Surrogate-model predictions for possibly hypothetical materials (not first-principles results):

[ML-HSE06] As12H8S4 (P-1, No. 2): predicted least direct gap = 2.27 eV
[ML-r2SCAN+rVV10] melt-quenched amorphous B0.59Si0.27Sr0.14O1.57 (remark: a learned potential made the glass): mean bond length = 1.757 Å